Surrogate-model predictions

Calculations on the Sb_Y-Sc_Y pair in bixbyite Y2O3 with ML-predicted HSE06 yield a complex binding energy, Sb_Y(-2) + Sc_Y(0) → Sb_Y–Sc_Y(-2) of 0.25 eV.

Calculations on the Ge_Si-Pt_C pair in 4H-SiC [P63mc] with ML-predicted HSE06 (remark: shallow levels aren't counted) yield a ε(+2/+1) − E_V of 0.8 eV.

Calculations on a nearest-neighbor pair of magnesium substituting for indium and arsenic at an indium site in zinc-blende InP with ML-HSE06 (remark: shallow levels aren't counted) yield a location of ε(0/-1) above the valence band edge of 1.15 eV.

Calculations on Se replacing an O atom next to substitutional Ta on the Hf sublattice in monoclinic HfO2 with ML-estimated HSE06 yield a neutral binding energy of 0.4 eV.

With surrogate HSE06, we obtain for the Fe interstitial with an empty C lattice site as its nearest neighbour in C [Fd-3m] a binding energy (positive if they attract) (v_C(0) + Fe_i(+1) → v_C–Fe_i(+1)) of 5.88 eV.

Calculations on I_i in the +1 charge state in orthorhombic Si2N2O with ML-r2SCAN yield a rate-limiting migration barrier of 0.78 eV.

With ML-HSE06, we obtain for silicon at an arsenic site beside chlorine in place of one arsenic atom in zinc-blende GaAs [F-43m] an equilibrium binding energy at the valence band's top of 0.58 eV.

With ML-r2SCAN, we obtain for Zn-site Ge with an adjacent Zn vacancy, q = -2 in ZnS (zinc-blende) a migration energy of 1.73 eV.

Calculations on the -2 state of Zr_Ca + V_Ca complex in fluorite CaF2 with surrogate HSE06 yield a migration barrier of 2.56 eV.

With ML-estimated r2SCAN, we obtain for migration of interstitial Co in ZnO [P63mc] (wurtzite, charge +1) an energy barrier for diffusion (excluding formation) of 0.63 eV.

With ML-predicted HSE06, we obtain for Ti substituting for Si and F at an interstitial site side by side in diamond cubic Si [Fd-3m] a binding energy evaluated at mid-gap of 0.64 eV.

With surrogate HSE06, we obtain for the first-neighbour pair formed by a single Ta atom replacing Hf and a single Ta atom replacing Hf in HfZrO4 [Pc] (an ordered alloy) a binding energy of the pair in charge state -6 of -0.67 eV.

Calculations on Cd substituting for Ga beside a Ca atom occupying a Ga site in crystalline InGaZnO4, with Ga and Zn ordered in rows with surrogate HSE06 (remark: shallow levels aren't counted) yield a E(+1/0) − E_VBM of 0.23 eV.

With ML-estimated HSE06, we obtain for the Ga-on-Si substitution and Be occupying one Si site side by side in alpha-quartz SiO2 [P3221] (remark: shallow levels aren't counted) a CBM-referenced depth of ε(-2/-3) of 2.99 eV.

With ML-predicted HSE06, we obtain for the 1NN complex of an extra Cu atom between lattice sites with H at an interstitial site in monoclinic ZrO2 [P21/c] (remark: shallow levels aren't counted) a +2/0 ionization level above the VBM of 3.64 eV.

Calculations on the nearest-neighbour configuration of one N atom in place of a host Se atom and Re on the W sublattice in bulk 2H-WSe2 with estimated HSE06 yield a binding energy of the complex formed via N_Se(-1) + Re_W(+1) → N_Se–Re_W(0) of 0.42 eV.

With ML-predicted HSE06, we obtain for the nearest-neighbour pair of substitutional As on the Ga site and Sr substituting for Ga in CuAu-I ordered InGaAs2 [P-4m2] (an ordered alloy) (remark: shallow levels aren't counted) a (+1/0) level measured from the valence band maximum of 0.58 eV.

Calculations on the -2 state of C atom at an interstitial site in rutile GeO2 with ML-predicted r2SCAN yield an activation energy for migration of 1.6 eV.

Calculations on the +2 state of Mn interstitial in zinc-blende GaP with ML-estimated r2SCAN yield a migration energy of 0.88 eV.

Calculations on Cr_int carrying total charge +1 in Al2O3 (corundum) with ML-r2SCAN yield a rate-limiting migration barrier of 3.11 eV.

With surrogate HSE06, we obtain for B at a site normally held by Si and P substituting for Hf on neighbouring sites in HfSiO4 [I41/amd] a binding energy (positive if they attract) (B_Si(-1) + P_Hf(+1) → B_Si–P_Hf(0)) of 0.82 eV.

With ML-estimated HSE06, we obtain for Be on the Al sublattice as a nearest neighbour of a single Sr atom replacing Al in wurtzite AlN [P63mc] a complex binding energy, Be_Al(-1) + Sr_Al(0) → Be_Al–Sr_Al(-1) of 0.86 eV.

Calculations on a vacancy of Ga next to interstitial N in wurtzite GaN [P63mc] with surrogate HSE06 yield a charge-conserving binding energy for v_Ga(0) + N_i(+1) → v_Ga–N_i(+1) of 3.89 eV.

With ML-predicted r2SCAN, we obtain for interstitial Ge atoms with charge +4 in rock-salt MgO a diffusion barrier of 2.1 eV.

With ML-estimated HSE06, we obtain for the nearest-neighbour configuration of a single Sb atom replacing B and the Cr interstitial in hexagonal BN a binding energy (attraction positive) for Sb_B(+2) + Cr_i(+2) → Sb_B–Cr_i(+4) of -2.21 eV.

Calculations on Ta_In bound to a nearest-neighbour In vacancy in charge state -1 in In2O3 [Ia-3] (bixbyite) with estimated HSE06 yield a migration barrier of 3.19 eV.

With ML-estimated HSE06, we obtain for the 1NN complex of one Co atom in an interstitial position with substitutional As on the Te site in cubic CdTe (remark: shallow levels aren't counted) a +1/0 ionization level above the VBM of 0.54 eV.

Calculations on the Be_Ga-Nb_Ga pair in beta-Ga2O3 [C2/m] with ML-HSE06 yield a complex binding energy with E_F at the conduction band's bottom of 0.15 eV.

With ML-estimated HSE06, we obtain for the Sr_Zn-V_Te complex in zinc-blende ZnTe a binding energy (positive if they attract) (Fermi level at the conduction band's bottom) of 0.73 eV.

With ML-predicted HSE06, we obtain for Ge on the Zn sublattice in the first coordination shell of the Se_i defect in zinc-blende ZnSe a binding energy associated with Ge_Zn(0) + Se_i(0) → Ge_Zn–Se_i(0) of 0.76 eV.

Calculations on a complex of tantalum on the lanthanum site and a Li_i interstitial in rhombohedral LaAlO3 with ML-HSE06 (remark: shallow levels aren't counted) yield an energy of the +3/+2 transition below the conduction band bottom of 1.46 eV.

With ML-HSE06, we obtain for an extra Be atom between lattice sites paired with the V_O defect at nearest-neighbour distance in tetragonal SnO a binding energy when E_F lies at the valence band's top of 0.4 eV.